Machine-learning estimates, not calculations

zinc-blende InP, first-neighbour pair formed by a single Fe atom replacing In and an extra O atom between lattice sites | ML-HSE06 (remark: shallow levels aren't counted) | location of ε(0/-1) above the valence band edge 0.73 eV
theta-Al2O3, one Na atom in an interstitial position immediately neighbouring an interstitial Co atom | surrogate HSE06 (remark: shallow levels aren't counted) | +1/0 level, VBM-referenced 5.39 eV
ceria (CeO2), one Cl atom in an interstitial position immediately neighbouring W occupying one Ce site | ML-predicted HSE06 (remark: shallow levels aren't counted) | transition level above valence band (-1/-2) 3.36 eV
In0.5Ga0.5As, with In and Ga in alternate (001) planes (the real alloy is mostly random), complex of La replacing a Ga atom and Zn at a Ga site | ML-predicted HSE06 (remark: shallow levels aren't counted) | ε(0/-1) − E_V 0.09 eV
rutile SnO2 (P42/mnm), Ag substituting for Sn next to a Nb atom occupying a Sn site | estimated HSE06 (remark: shallow levels aren't counted) | ε(0/-1) − E_V 1.05 eV
InGaZnO4 (P2/m), nearest-neighbour pair of an interstitial O atom and P at a site normally held by Zn, an ordered alloy | ML-estimated HSE06 (remark: shallow levels aren't counted) | (+3/+1) level measured from the valence band maximum 1.3 eV
monoclinic ZrO2, F occupying one O site in the first coordination shell of one O atom in an interstitial position | ML-HSE06 (remark: shallow levels aren't counted) | +1/-1 ionization level above the VBM 1.95 eV
wurtzite AlN, B on Al's site next to Sn on Al's site | surrogate HSE06 (remark: shallow levels aren't counted) | ε(+2/+1) − E_V 0 eV
monoclinic HfO2, nearest-neighbour pair of an interstitial Cr atom and an extra Ni atom between lattice sites | ML-predicted HSE06 (remark: shallow levels aren't counted) | energy of the +2/+1 transition above the valence band top 3.03 eV
rutile TiO2 (P42/mnm), Se-on-O substitution as a nearest neighbour of In at a site normally held by Ti | ML-HSE06 (remark: shallow levels aren't counted) | +5/+3 ionization level above the VBM 0.4 eV
bromellite (beryllium oxide), F-for-O substitution adjacent to a vanadium interstitial defect | surrogate HSE06 (remark: shallow levels aren't counted) | E(2-/-) - E$_{VBM}$ 8.07 eV
fluorite CaF2, nearest-neighbor pair of Mn substituting for Ca and In on the Ca site | surrogate HSE06 (remark: shallow levels aren't counted) | transition level above valence band (+1/0) 6.52 eV
wurtzite GaN (P63mc), manganese atom occupying a gallium site next to titanium on the gallium site | ML-HSE06 (remark: shallow levels aren't counted) | transition level for +1/0 relative to the VBM 1.14 eV
bixbyite Y2O3, Zn_Y substitution beside In replacing an Y atom | ML-estimated HSE06 (remark: shallow levels aren't counted) | 0/-1 ionization level above the VBM 1.16 eV
zinc-blende GaAs (F-43m), interstitial Ga next to interstitial K | surrogate HSE06 (remark: shallow levels aren't counted) | E(+4/+2) − E_VBM 0.06 eV
alpha-quartz GeO2 (P3121), nearest-neighbor pair of a Mg atom occupying a Ge site and an Ag atom occupying a Ge site | ML-HSE06 (remark: shallow levels aren't counted) | transition level above valence band (0/-1) 1.77 eV
bixbyite In2O3, complex of lithium substituting for indium and a nitrogen atom occupying an oxygen site | ML-predicted HSE06 (remark: shallow levels aren't counted) | +3/+1 level relative to the VBM 1.47 eV
beta-Ga2O3, nearest-neighbour pair of an extra Cu atom between lattice sites and O at a site normally held by Ga | ML-HSE06 (remark: shallow levels aren't counted) | thermodynamic +1/0 level above the valence band 2.28 eV
silicon, complex of an O atom occupying a Si site and an O interstitial | surrogate HSE06 (remark: shallow levels aren't counted) | +2/+1 level, VBM-referenced 0.16 eV
α-quartz SiO2 (P3221), Nb_Si-V_O complex | ML-predicted HSE06 (remark: shallow levels aren't counted) | transition level above valence band (+3/+1) 1.67 eV
sinoite (Si2N2O), extra Be atom between lattice sites with Fe at a site normally held by Si as its nearest neighbour | surrogate HSE06 (remark: shallow levels aren't counted) | transition level for 0/-1 relative to the VBM 5.17 eV
rock-salt MgO, nearest-neighbour pair of substitutional Sc on the Mg site and a single Cl interstitial | surrogate HSE06 (remark: shallow levels aren't counted) | +1/0 level, VBM-referenced 3.71 eV
tetragonal SrTiO3, Cd_Ti substitution paired with a V_Ti vacancy | surrogate HSE06 (remark: shallow levels aren't counted) | thermodynamic 0/-2 level above the valence band 1.01 eV
HfZrO4 (Pc), Mg on Zr's site next to Ta on Hf's site, an ordered alloy | ML-predicted HSE06 (remark: shallow levels aren't counted) | -2/-3 ionization level above the VBM 5.35 eV
4H-SiC (P63mc), nearest-neighbour configuration of an extra Ni atom between lattice sites and a single Sc atom replacing Si | surrogate HSE06 (remark: shallow levels aren't counted) | thermodynamic charge transition level (0/-1) from the valence band 1.69 eV
zinc-blende GaP, nearest-neighbor pair of interstitial chlorine and silicon at a gallium site | ML-HSE06 (remark: shallow levels aren't counted) | position of the +2/+1 level above the VBM 0.69 eV
B4 ZnO, complex of substitutional carbon on the oxygen sublattice and a manganese atom at an interstitial site | surrogate HSE06 (remark: shallow levels aren't counted) | thermodynamic charge transition level (+1/0) from the valence band 2.15 eV
zinc-blende SiGe (F-43m), complex of B on the Ge sublattice and I on the Si sublattice at nearest-neighbour separation, an ordered alloy | ML-predicted HSE06 (remark: shallow levels aren't counted) | +2/0 level relative to the VBM 0.52 eV
bixbyite Sc2O3, F on O's site next to Hf on Sc's site | ML-predicted HSE06 (remark: shallow levels aren't counted) | transition level above valence band (+2/0) 4.78 eV
β-Si$_{3}$N$_{4}$ (P6$_{3}$/m, No. 176), substitutional hafnium on the silicon site next to vanadium in an interstitial position | ML-predicted HSE06 (remark: shallow levels aren't counted) | charge-state transition level (1+/2+) referenced to the VBM 2.09 eV
zircon-type HfSiO4, first-neighbour pair formed by a vacancy on the Hf sublattice and substitutional Mo on the Hf site | ML-HSE06 (remark: shallow levels aren't counted) | (-2/-3) level measured from the valence band maximum 3.94 eV
2H-WSe2 (P63/mmc), interstitial Cr next to interstitial Cr | ML-HSE06 (remark: shallow levels aren't counted) | E(+3/+2) − E_VBM 0.04 eV